| Formula | Symmetry | Functional | Result |
|---|---|---|---|
| SrCu2SiPt2F18 | R-3 | ML-hybrid DFT (HSE06) | high-frequency dielectric constant 2.43 |
| PdTiO4 | I-4m2 | ML-r2SCAN+U and PBEsol+U | high-frequency dielectric constant 11.2 |
| OsAsS | P21/c | ML-hybrid DFT (HSE06) | high-frequency dielectric constant 13.9 |
| LaAlSeO6 | P-31c | ML-DFT (r2SCAN) | high-frequency dielectric constant 3.65 |
| P2O5 | Cmcm | ML-hybrid DFT (HSE06) | high-frequency dielectric constant 2.47 |
| PaAsO4 | P21/c | ML-r2SCAN and HSE06 | high-frequency dielectric constant 4.13 |
| BaSr7Ac8Ga8Ti8O48 | F-43m | ML-PBE0 | high-frequency dielectric constant 4.42 |
| Fe2AlO4 | P21/c | ML-r2SCAN+U and HSE06 | high-frequency dielectric constant 4.50 |
| Y2S3 | Fddd | ML-HSE06, on the structure from r2SCAN+rVV10 | ion-clamped dielectric constant from the HSE06 hybrid functional 5.24 |
| AgCd2BSe4 | I-42m | ML-DFT (r2SCAN) | high-frequency dielectric constant ε∞ (r2SCAN) 7.26 |
| BaSb2 | Pna21 | ML-r2SCAN and r2SCAN+rVV10 | high-frequency dielectric constant 13.0 |
| Ca3Cr4Sb4O11F8 | P-4 | ML-hybrid DFT (HSE06) | high-frequency dielectric constant 3.54 |
| Tl4WIn4Sn2S13 | I-4c2 | ML-DFT (r2SCAN) | high-frequency dielectric constant ε∞ (r2SCAN) 7.47 |
| SiNI | Pca21 | ML-DFT (r2SCAN) | high-frequency dielectric constant 4.08 |
| CsNpS2 | P63/mmc | ML-DFT (r2SCAN) | high-frequency dielectric constant ε∞ (r2SCAN) 6.07 |
| CaMg2N2 | P63/mmc | ML-hybrid DFT (HSE06) | high-frequency dielectric constant 5.02 |
| K4Mn3F10 | I4/mmm | ML-hybrid DFT (HSE06) | high-frequency dielectric constant 2.08 |
| Dy2MgTiO6 | P21/c | ML-DFT (r2SCAN) | high-frequency dielectric constant 4.51 |
| Lu2WO6 | P212121 | ML-HSE06, on the structure from r2SCAN+U | high-frequency dielectric constant 4.16 |
| K3Sr3AlP4 | P63mc | ML-r2SCAN and r2SCAN+rVV10 | high-frequency dielectric constant 5.85 |
| LuAsO4 | Cm | ML-DFT (r2SCAN) | high-frequency dielectric constant 3.29 |
| NaPaUO6 | Pbcn | ML-DFT (r2SCAN) | high-frequency dielectric constant ε∞ (r2SCAN) 4.46 |
| Li4Bi2Se5 | P1 | ML-hybrid DFT (HSE06) | high-frequency dielectric constant 7.75 |
| Ag2In2SSe3 | C2 | ML-r2SCAN and r2SCAN+rVV10 | high-frequency dielectric constant 7.83 |